Estimated by a model fitted to DFT

Within surrogate HSE06, Sc_In-Mg_In in c-In2O3 is found to have a binding energy (positive if they attract) (Mg_In(+1) + Sc_In(0) → Mg_In–Sc_In(+1)) of 0.46 eV. Within ML-predicted HSE06, Ag on Si's site next to Se on Si's site in diamond cubic Si [Fd-3m] is found to have a binding energy (positive if they attract) (between neutral defects) of 2.24 eV. A pair made of vanadium at an interstitial site and hydrogen at an interstitial site in baddeleyite-type HfO2 was studied in ML-HSE06, where its binding energy (positive if they attract) (H_i(-1) + vanadium_i(+1) → H_i–vanadium_i(0)) equals 1.07 eV. Within estimated HSE06, O on Ge's site next to Sb on Ge's site in diamond-cubic Ge [Fd-3m] is found to have a binding energy (positive if they attract) (between neutral defects) of 1.25 eV. Se_O-Cl_O in α-Al2O3 [R-3c] was studied in ML-HSE06, where its binding energy (positive if they attract) (Cl_O(+1) + Se_O(+2) → Cl_O–Se_O(+3)) equals -0.1 eV. Re_Si-Ag_Si in sinoite (Si2N2O) was studied in ML-predicted HSE06, where its binding energy (positive if they attract) (Ag_Si(0) + Re_Si(+1) → Ag_Si–Re_Si(+1)) equals 1.82 eV. Within surrogate HSE06, Si_O-C_O in quartz (SiO2) [P3221] is found to have a binding energy (positive if they attract) (C_O(-2) + Si_O(-2) → C_O–Si_O(-4)) of -1.25 eV. Ni_i-Mn_i in ZnO was studied in ML-predicted HSE06, where its binding energy (positive if they attract) (Mn_i(0) + Ni_i(+1) → Mn_i–Ni_i(+1)) equals 0.5 eV. Re on Zr's site next to Re on Zr's site in monoclinic ZrO2 [P21/c] was studied in ML-predicted HSE06, where its binding energy (positive if they attract) (Re_Zr(0) + Re_Zr(+1) → Re_Zr–Re_Zr(+1)) equals 0.4 eV. Interstitial Na next to interstitial Na in wurtzite GaN [P63mc] was studied in ML-HSE06, where its binding energy (positive if they attract) (between neutral defects) equals -0.31 eV. Within ML-HSE06, Ga_C-Be_Si in beta-SiC is found to have a binding energy (positive if they attract) (Be_Si(-1) + Ga_C(0) → Be_Si–Ga_C(-1)) of 2.12 eV. V_Ga-B_In in monoclinic InGaZnO4 [P2/m] (ordered alloy) was studied in ML-HSE06, where its binding energy (positive if they attract) (between neutral defects) equals 0.5 eV. N_i-Li_i in 2H-WSe2 [P63/mmc] was studied in estimated HSE06, where its binding energy (positive if they attract) (Li_i(+1) + N_i(-1) → Li_i–N_i(0)) equals 0.98 eV. Si_Ga-Lu_Ga in GaAs was studied in ML-predicted HSE06, where its binding energy (positive if they attract) (between neutral defects) equals 0.06 eV. Within ML-predicted HSE06, C_O-Be_Zr in monoclinic ordered Hf0.5Zr0.5O2 [Pc] (ordered alloy) is found to have a binding energy (positive if they attract) (Be_Zr(-2) + C_O(+2) → Be_Zr–C_O(0)) of 2.7 eV. Within estimated HSE06, La_Si-Cd_Hf in tetragonal HfSiO4 [I41/amd] is found to have a binding energy (positive if they attract) (Cd_Hf(-2) + La_Si(-1) → Cd_Hf–La_Si(-3)) of -0.48 eV. P on N's site next to Zn on Al's site in wurtzite AlN [P63mc] was studied in surrogate HSE06, where its binding energy (positive if they attract) (between neutral defects) equals 1.25 eV. Sb_Ge-Bi_Si in zinc-blende Si0.5Ge0.5 (ordered alloy) was studied in ML-estimated HSE06, where its binding energy (positive if they attract) (Bi_Si(-1) + Sb_Ge(+1) → Bi_Si–Sb_Ge(0)) equals 0.5 eV. Lu_Ga-Be_Ga in β-Ga2O3 was studied in ML-predicted HSE06, where its binding energy (positive if they attract) (between neutral defects) equals 0.24 eV. Within surrogate HSE06, Cr_i-C_O in tetragonal GeO2 is found to have a binding energy (positive if they attract) (C_O(+4) + Cr_i(+2) → C_O–Cr_i(+6)) of -1.3 eV. Within estimated HSE06, P_Zr-C_Si in zircon (ZrSiO4) is found to have a binding energy (positive if they attract) (between neutral defects) of 0.91 eV. V_S-Ga_S in molybdenite (MoS2) [P63/mmc] was studied in ML-predicted HSE06, where its binding energy (positive if they attract) (Ga_S(0) + v_S(0) → Ga_S–v_S(0)) equals 0.78 eV. Ge on B's site next to a vacancy of As in cubic BAs [F-43m] was studied in ML-estimated HSE06, where its binding energy (positive if they attract) (Ge_B(+1) + v_As(+1) → Ge_B–v_As(+2)) equals 0.92 eV. H_i-V_Ce in ceria (CeO2) [Fm-3m] was studied in estimated HSE06, where its binding energy (positive if they attract) (v_Ce(-1) + H_i(+1) → v_Ce–H_i(0)) equals 1.39 eV.